The numbers that follow are not calculations or measurements: all are machine-learned estimates of what the specified method would give. Some random noise has been added.

Method: surrogate r²SCAN; property: bulk-to-interface segregation energy; structure: interstitial Cu at the interface that Si (110) forms with NbGe₂ (remark: an idealized interface); value: -2.27 eV.
The surrogate r²SCAN result for the segregation energy (final minus initial energy as the dopant leaves the semiconductor interior for the best interface site) of Mg substituting for Si at the boundary between Si (110) and a film of Er₃Si₅ (AlB2 type with ordered vacancies) (remark: an idealized interface) is about -3.08 eV.
The short answer is that the surrogate r²SCAN segregation energy for the Nb₂Se/Si (001) heterointerface hosting the O interstitial (remark: an idealized interface) is about -1.26 eV.
Note that the surrogate r²SCAN minimum segregation energy (interface minus semiconductor interior, at the most favourable site) for the Yb₃Ge₅ (AlB2 type with ordered vacancies)/Si (111) heterointerface hosting a single Cl interstitial (remark: an idealized interface) is -4.0 eV.
Within the surrogate r²SCAN approximation, the solute segregation energy (energy with the dopant at its preferred interface site less that with it in the semiconductor) for Nb on Ge (001) with interstitial Pt at the interface (remark: an idealized interface) takes the value about -3.04 eV.
The surrogate r²SCAN result for the energy of segregation (dopant at the optimal interface site minus dopant in the semiconductor) of substitutional In on the Si site at the boundary between SiGe (001) and a film of Nb (remark: an idealized interface) is -1.16 eV.
Property: dopant segregation energy; system: a substitutional Mg atom at the interface between Hf₀.₆Mg₀.₄O₁.₆ and Si (001) (remark: an idealized interface; a learned potential made the glass); surrogate r²SCAN value: about -2.1 eV.
Within surrogate r²SCAN, the segregation energy per atom (most stable interface position minus a position inside the semiconductor) for an interstitial Zn atom placed at the WB₂ (relaxed from COD 1510852)-on-Si (111) interface (remark: an idealized interface) comes to about -1.97 eV.
At the surrogate r²SCAN level, the solute segregation energy (energy with the dopant at its preferred interface site less that with it in the semiconductor) for a single Pt interstitial at the HfO₂/Ge (001) interface (remark: an idealized interface; a learned potential made the glass) is about -0.7 eV.
Within the surrogate r²SCAN approximation, the segregation energy (dopant energy at the best interface site minus that inside the semiconductor) for the H_i defect at the plane of contact between Au₃Zn and Si (111) (remark: an idealized interface) takes the value -0.6 eV.
For the S_Si substitutional defect in the interfacial region of Pd/SiGe (110) (remark: an idealized interface), the solute segregation energy (energy with the dopant at its preferred interface site less that with it in the semiconductor) expected from surrogate r²SCAN is -1.85 eV.
Within the surrogate r²SCAN approximation, the interfacial segregation energy (energy at the preferred interface site, taking the semiconductor interior as zero) for a substitutional In atom located at the SiGe (001)/Al₀.₉Mg₀.₁O₁.₄₅ boundary (remark: an idealized interface; a learned potential made the glass) takes the value -0.2 eV.
The surrogate r²SCAN result for the segregation energy (best interface site versus semiconductor bulk, negative values favour pile-up) of an interface between Hf₃Ge₂ and Ge (110) containing Fe at an interstitial site (remark: an idealized interface) is -2.4 eV.
The predicted bulk-to-interface segregation energy for Be on the Ge sublattice at an interface site in the RhGe/Ge (001) stack (remark: an idealized interface), using surrogate r²SCAN, is about -0.8 eV.
